Estimated by a model fitted to DFT

Task: estimate the surrogate HSE06 hybrid DFT result for substitutional phosphorus on the selenium site neighboring substitutional nitrogen on the selenium site in 2H-WSe2 in P63/mmc, No. 194 (remark: shallow levels aren't counted).
Answer: transition level above valence band (+1/0) 0.07 eV

Task: estimate the ML-HSE06 hybrid DFT result for substitutional sulfur on the nitrogen site neighboring substitutional manganese on the gallium site in GaN (remark: shallow levels aren't counted).
Answer: transition level above valence band (+2/+1) 0.26 eV

Task: estimate the surrogate HSE06 hybrid DFT result for interstitial potassium neighboring substitutional beryllium on the silicon site in 4H-SiC (remark: shallow levels aren't counted).
Answer: transition level above valence band (0/-1) 0.61 eV

Task: estimate the ML-estimated HSE06 hybrid DFT result for interstitial lithium neighboring substitutional tantalum on the zinc site in InGaZnO4 in P2/m, No. 10 (an ordered alloy) (remark: shallow levels aren't counted).
Answer: transition level above valence band (+4/+3) 2.09 eV

Task: estimate the estimated HSE06 hybrid DFT result for interstitial nickel neighboring substitutional bromine on the oxygen site in baddeleyite-type HfO2 (remark: shallow levels aren't counted).
Answer: transition level above valence band (+1/0) 4.98 eV

Task: estimate the surrogate HSE06 hybrid DFT result for Ge on Ca's site next to Hf on Ca's site in CaF2 in Fm-3m (remark: shallow levels aren't counted).
Answer: transition level above valence band (+4/+2) 4.07 eV

Task: estimate the ML-predicted HSE06 hybrid DFT result for substitutional yttrium on the zirconium site neighboring substitutional fluorine on the oxygen site in zircon (ZrSiO4) (remark: shallow levels aren't counted).
Answer: transition level above valence band (0/-2) 5.79 eV

Q: What does ML-predicted HSE06 hybrid DFT give for Ta on Al's site next to a vacancy of N in wurtzite AlN in P63mc (remark: shallow levels aren't counted)?
A: The transition level above valence band (-1/-2) is 5.36 eV.

Task: estimate the ML-estimated HSE06 hybrid DFT result for substitutional tantalum on the titanium site neighboring substitutional magnesium on the titanium site in rutile (TiO2) (remark: shallow levels aren't counted).
Answer: transition level above valence band (-1/-2) 3.23 eV

Q: What does ML-HSE06 hybrid DFT give for an oxygen vacancy defect neighboring substitutional niobium on the silicon site in quartz (SiO2) in P3221, No. 154 (remark: shallow levels aren't counted)?
A: The transition level above valence band (0/-1) is 6.04 eV.

Task: estimate the ML-estimated HSE06 hybrid DFT result for Zn on Al's site next to interstitial Li in α-Al2O3 in R-3c (remark: shallow levels aren't counted).
Answer: transition level above valence band (+1/0) 0.59 eV

Q: What does ML-HSE06 hybrid DFT give for substitutional molybdenum on the gallium site neighboring substitutional fluorine on the oxygen site in β-Ga2O3 (remark: shallow levels aren't counted)?
A: The transition level above valence band (+3/+2) is 1.62 eV.

Task: estimate the ML-predicted HSE06 hybrid DFT result for substitutional sodium on the titanium site neighboring substitutional beryllium on the strontium site in antiferrodistortive SrTiO3 (remark: shallow levels aren't counted).
Answer: transition level above valence band (0/-1) 0.58 eV

Task: estimate the estimated HSE06 hybrid DFT result for substitutional zirconium on the lanthanum site neighboring substitutional arsenic on the oxygen site in hexagonal La2O3 (remark: shallow levels aren't counted).
Answer: transition level above valence band (+6/+4) 1.66 eV

Q: What does ML-HSE06 hybrid DFT give for interstitial manganese neighboring substitutional carbon on the oxygen site in cubic In2O3 (remark: shallow levels aren't counted)?
A: The transition level above valence band (+5/+4) is 1.44 eV.

Q: What does ML-estimated HSE06 hybrid DFT give for interstitial vanadium neighboring interstitial copper in monoclinic ZrO2 in P21/c, No. 14 (remark: shallow levels aren't counted)?
A: The transition level above valence band (+6/+5) is 0.26 eV.